Predictions of a model fitted to DFT for known or invented materials

When amorphous Te7Se93 is calculated with ML-r2SCAN+rVV10 (remark: a learned potential made the glass), the Young's modulus is 12.1 GPa.
When ZnS (101̄3) (space group P6₃mc) (from the bulk band edges) is calculated with ML-DFT (r2SCAN), the ionization energy is 6.53 eV.
When a dilute Ti impurity in β-W is calculated with ML-DFT (r2SCAN), the heat of solution from its element is -0.39 eV.
When HfAlON glass (21 at.% Hf, 16.5 at.% Al, 54.4 at.% O and 8.1 at.% N) is calculated with ML-r2SCAN+rVV10 (remark: a learned potential made the glass), the formation energy is -3.23 eV/atom.
We ran ML-DFT (r2SCAN) on BaMgIn₂Si (space group I4̄m2) and found that its plasma frequency is 2.96 eV.
We ran ML-r2SCAN, without spin-orbit coupling, over all directions on LiMg₂AlS₄ (space group I4̄2m) and found that its electron effective mass is 0.36 electron masses.
When CaMg₈Cd₇Te₄Se₁₂ (space group P1) is calculated with ML-HSEsol, the formation energy is -1.06 eV per atom.
We ran ML-r2SCAN+rVV10 with HSE06 band edges on CsN₃(112) (I4/mcm) on top of Cu₂O(110) (Pn3̄m) and found that its valence offset (film less substrate) is -2.21 eV.